Surrogate-model predictions

surrogate HSE06 run on 2H-MoS2 (P6_3/mmc), Sn–F complex (Sn_Mo–F_S) finished: binding energy E_b for E_F at the CBM (energy released on pairing) = 0.68 eV
ML-HSE06 run on zinc-blende InP, Lu–Ga complex (Lu_In–Ga_P) finished: binding energy E_b for Ga_P^+2 + Lu_In^0 -> (Ga_P-Lu_In)^+2 (energy released on pairing) = 0.26 eV
ML-estimated HSE06 run on wurtzite GaN (P6_3mc), vacancy–Y complex (V_N–Y_Ga) finished: binding energy E_b for Y_Ga^0 + V_N^+1 -> (Y_Ga-V_N)^+1 (energy released on pairing) = 0.46 eV
surrogate HSE06 run on alpha-quartz SiO2 (P3_221), Sn–Sn complex (Sn_Si–Sn_Si) finished: binding energy E_b for Sn_Si^0 + Sn_Si^0 + h⁺ -> (Sn_Si-Sn_Si)^+1 (energy released on pairing) = -0.09 eV
ML-predicted HSE06 run on cubic GaAs, Na–Sr complex (Na_i–Sr_Ga) finished: binding energy E_b for Sr_Ga^-1 + Na_i^+1 -> (Sr_Ga-Na_i)^0 (energy released on pairing) = 0.49 eV
estimated HSE06 run on 4H-SiC, Cu–vacancy complex (Cu_i–V_Si) finished: binding energy E_b for V_Si^-1 + Cu_i^+1 -> (V_Si-Cu_i)^0 (energy released on pairing) = 3 eV
estimated HSE06 run on bixbyite In2O3, Ti–Nb complex (Ti_In–Nb_In) finished: binding energy E_b for Nb_In^+2 + Ti_In^+1 -> (Nb_In-Ti_In)^+3 (energy released on pairing) = -0.5 eV
estimated HSE06 run on wurtzite ZnO, La–Ag complex (La_Zn–Ag_Zn) finished: binding energy E_b for E_F at the CBM (energy released on pairing) = 0.54 eV
ML-HSE06 run on monoclinic HfO2 (P2_1/c), F–C complex (F_i–C_Hf) finished: binding energy E_b for C_Hf^+1 + F_i^0 -> (C_Hf-F_i)^+1 (energy released on pairing) = 1.25 eV
ML-HSE06 run on alpha-quartz GeO2 (P3121), Br on O's site next to interstitial Mn finished: binding energy E_b for Br_O^+1 + Mn_i^0 -> (Br_O-Mn_i)^+1 (energy released on pairing) = 0.32 eV
ML-predicted HSE06 run on Cu2O (Pn-3m), Si on Cu's site next to Sn on Cu's site finished: binding energy E_b for E_F at midgap (energy released on pairing) = -0.24 eV
ML-estimated HSE06 run on monoclinic ZrO2 (P2_1/c), Ta–Ta complex (Ta_Zr–Ta_Zr) finished: binding energy E_b for neutral pair from neutral constituents (energy released on pairing) = 0.16 eV